Estimates, from a fitted model

Each compound, then its ML-estimated formation enthalpy [eV per atom]
CoNi2Ge: -0.24
TiC6Te6: 0.45
Fe2Eu3La3Rb4O14: -2.83
Pb2TbO4: -2.10
Cu2B2Te2S3: -0.30
Ir10LuCe15: -0.74
PbMoF6: -2.55
PbAgF5: -1.76
NaBaB3F12: -3.36
Cu8GeTe6: -0.14
Bi2Cr3: 0.07
Tl2SeCl6: -0.75
HoSmO3: -3.85
W2Cs2O7: -2.32
NbN0.784Ta0.196: -1.07
WNi: -0.04
Li6Ba: 0.00
TlBr3: -0.58
RuMn: -0.09
CaO2 (Pbca): -2.26
PbIrO4: -0.89
NbCl3 (Fd-3m): -1.52
Lu2BaO4: -3.64